Estimated by a model fitted to DFT

## CaF2, mobile interstitial Sb with charge +1, fluorite-type
surrogate r2SCAN results
long-range migration barrier: 1.18 eV

## CdTe (F-43m), Mn migration by the interstitial mechanism, zinc-blende, charge +2
surrogate r2SCAN results
energy barrier for diffusion (excluding formation): 0.66 eV

## rutile SnO2, Zr atom at an interstitial site [+2]
ML-predicted r2SCAN results
hopping barrier for long-range diffusion: 1.51 eV

## ZnO (P63mc), Ge migration by the vacancy mechanism, wurtzite, on Zn's site, paired with a vacancy of Zn, charge 0
ML-r2SCAN results
migration barrier: 1.72 eV

## Al2O3, C_O with a neighbouring V_O, q = +2, corundum
ML-predicted HSE06 results
rate-limiting migration barrier: 2.69 eV

## β-Si3N4, S_N with a neighbouring V_N carrying total charge 0
surrogate r2SCAN results
migration barrier: 5.11 eV

## BN (F-43m), Nb migration by the interstitial mechanism, zinc-blende, charge +1
estimated HSE06 results
migration barrier: 1.77 eV

## zinc-blende InP, K_In + V_In complex [-5]
ML-predicted HSE06 results
rate-limiting migration barrier: 2.18 eV